Machine-learning estimates for known or invented materials.

When NaTaO$_3$(120) with a Sc(0001) overlayer is calculated with ML-r²SCAN+rVV10 with HSE06 band edges, the barrier height Φ$_{Bn}$ is -0.12 eV.

We ran ML-r²SCAN+rVV10 with HSE06 band edges on LaAlO$_3$(11$\bar{2}$0) with a TiN(001) overlayer and found that its barrier height Φ$_{Bn}$ is 0.80 eV.

We ran ML-r²SCAN+rVV10 with HSE06 band edges on Si-terminated La$_2$SiO$_5$(010) with a Ru(0001) overlayer and found that its barrier height Φ$_{Bn}$ is 2.34 eV.

We ran ML-r²SCAN+rVV10 with HSE06 band edges on YTaO$_4$(010) with a Tl(0001) overlayer and found that its barrier height Φ$_{Bn}$ is 0.89 eV.

When Y$_2$Si$_2$O$_7$(110) with a Ni(111) overlayer is calculated with ML-r²SCAN+rVV10 with HSE06 band edges, the barrier height Φ$_{Bn}$ is 2.59 eV.

We ran ML-r²SCAN+rVV10 with HSE06 band edges on Sr-terminated SrZrO$_3$(010) with a Mg(0001) overlayer and found that its barrier height Φ$_{Bn}$ is 1.14 eV.

When ZnTiO$_3$(10$\bar{1}$4) with a Rh(001) overlayer is calculated with ML-r²SCAN+rVV10 with HSE06 band edges, the barrier height Φ$_{Bn}$ is 1.76 eV.

We ran ML-r²SCAN+rVV10 with HSE06 band edges on LiYF$_4$(101) with an Os(0001) overlayer and found that its barrier height Φ$_{Bn}$ is 4.54 eV.

We ran ML-r²SCAN+rVV10 with HSE06 band edges on Sn-terminated CaSnO$_3$(010) with a Ru(0001) overlayer and found that its barrier height Φ$_{Bn}$ is 1.43 eV.

We ran ML-r²SCAN+rVV10 with HSE06 band edges on LiAlO$_2$(100) with a TiN(001) overlayer and found that its barrier height Φ$_{Bn}$ is 1.45 eV.

When Ce(001) on YF3(001) (β-YF3 structure) is calculated with ML-r²SCAN+rVV10 with HSE06 band edges, the barrier height Φ$_{Bn}$ is 2.73 eV.

When LiYF$_4$(112) with a Rh(001) overlayer is calculated with ML-r²SCAN+rVV10 with HSE06 band edges, the barrier height Φ$_{Bn}$ is 4.52 eV.

We ran ML-r²SCAN+rVV10 with HSE06 band edges on Ni(001) on CdF2(110) (fluorite structure) and found that its barrier height Φ$_{Bn}$ is 0.55 eV.

When ZnAl$_2$O$_4$(001) with an Au(111) overlayer is calculated with ML-r²SCAN+rVV10 with HSE06 band edges, the barrier height Φ$_{Bn}$ is 3.19 eV.

We ran ML-r²SCAN+rVV10 with HSE06 band edges on CdF$_2$(111) with a Zn(0001) overlayer and found that its barrier height Φ$_{Bn}$ is 0.28 eV.

We ran ML-r²SCAN+rVV10 with HSE06 band edges on CaZrO$_3$(001) with a Sr(111) overlayer and found that its barrier height Φ$_{Bn}$ is 0.72 eV.

We ran ML-r²SCAN+rVV10 with HSE06 band edges on KCl(001) with a Pt(001) overlayer and found that its barrier height Φ$_{Bn}$ is 3.32 eV.

When CuAlO$_2$(01$\bar{1}$2) with a Pt$_3$Sn(111) overlayer is calculated with ML-r²SCAN+rVV10 with HSE06 band edges, the barrier height Φ$_{Bn}$ is 2.01 eV.

When CaO(110) with a CoAl(110) overlayer is calculated with ML-r²SCAN+rVV10 with HSE06 band edges, the barrier height Φ$_{Bn}$ is 1.98 eV.

We ran ML-r²SCAN+rVV10 with HSE06 band edges on InTaO$_4$(010) with a Ce(001) overlayer and found that its barrier height Φ$_{Bn}$ is 1.02 eV.

We ran ML-r²SCAN+rVV10 with HSE06 band edges on Ag(001) on CaMoO4(001) (scheelite structure) and found that its barrier height Φ$_{Bn}$ is 0.49 eV.

We ran ML-r²SCAN+rVV10 with HSE06 band edges on Nb$_2$O$_5$(110) with a CuZn(110) overlayer and found that its barrier height Φ$_{Bn}$ is 0.95 eV.

When Hf-terminated SrHfO$_3$(101) with an Ir(111) overlayer is calculated with ML-r²SCAN+rVV10 with HSE06 band edges, the barrier height Φ$_{Bn}$ is 3.20 eV.

When ScPO$_4$(100) with a K(110) overlayer is calculated with ML-r²SCAN+rVV10 with HSE06 band edges, the barrier height Φ$_{Bn}$ is 0.99 eV.

We ran ML-r²SCAN+rVV10 with HSE06 band edges on corundum-type In$_2$O$_3$(11$\bar{2}$0) with a Rh(111) overlayer and found that its barrier height Φ$_{Bn}$ is -0.15 eV.

When In(101) on Si3N4(0001) (α-silicon nitride structure) is calculated with ML-r²SCAN+rVV10 with HSE06 band edges, the barrier height Φ$_{Bn}$ is 3.89 eV.

We ran ML-r²SCAN+rVV10 with HSE06 band edges on Li$_2$CO$_3$(001) with a Ni(111) overlayer and found that its barrier height Φ$_{Bn}$ is 4.10 eV.

When Cr(110) on Si-ended La2SiO5(010) (X1 oxyorthosilicate structure) is calculated with ML-r²SCAN+rVV10 with HSE06 band edges, the barrier height Φ$_{Bn}$ is 1.84 eV.

When La$_2$O$_3$(0001) with a Ni(111) overlayer is calculated with ML-r²SCAN+rVV10 with HSE06 band edges, the barrier height Φ$_{Bn}$ is 2.14 eV.

We ran ML-r²SCAN+rVV10 with HSE06 band edges on PbO(001) with a Ni(111) overlayer and found that its barrier height Φ$_{Bn}$ is 0.72 eV.

We ran ML-r²SCAN+rVV10 with HSE06 band edges on corundum-type Ga$_2$O$_3$(01$\bar{1}$2) with a Ni(001) overlayer and found that its barrier height Φ$_{Bn}$ is 1.41 eV.

We ran ML-r²SCAN+rVV10 with HSE06 band edges on Hf-terminated SrHfO$_3$(010) with an Au(111) overlayer and found that its barrier height Φ$_{Bn}$ is 3.30 eV.